Machine-learning estimates for real and hypothetical materials (not calculations).

When the In0.1875Al0.125Ga0.6875As0.625P0.375–AlAs heterointerface, coherently strained to (110)-oriented GaAs is calculated with ML-HSE06 + spin-orbit coupling (remark: this method failed a lab check), the valence band lineup (In0.1875Al0.125Ga0.6875As0.625P0.375 measured from AlAs) is 0.36 eV.

We ran ML-DFT-HSE06 on CsSr2Nb3O10 in P4/mmm and found that its optical dielectric constant is 4.02.

When GaSb/Si0.15625Ge0.84375 on Si(001) is calculated with ML-HSE06 + spin-orbit coupling (remark: this method failed a lab check), the conduction band lineup (Si0.15625Ge0.84375 measured from GaSb) is 0.04 eV.

When a-In–Mg–Ge–Ga–O (31.6 at.% In, 6.6 at.% Mg, 1.6 at.% Ge, 1.2 at.% Ga and 59 at.% O) is calculated with ML-r2SCAN+rVV10 (remark: a learned potential made the glass), the gravimetric density is 6.32 g/cm3.